formula, space group, method, birefringence Δn
NdTa7Hg6O25, P2/c, ML-HSE06, 0.073
Ba3TeS2, P-3m1, ML-r2SCAN and r2SCAN+rVV10, 0.011
Sr2YVO6, Fm-3m, ML-HSE06, 0.000
Sr2GaNbO6, Fm-3m, ML-r2SCAN, 0.000
Ca3Ge2O7, I4/mmm, "ML-r2SCANh, of the electrons alone, at long wavelengths", 0.005
ordered Zn0.2Mg0.8O, C2/m, ML-r2SCAN+U and HSE06, 0.006
BeZnTeSe, R3m, ML-HSE06, 0.047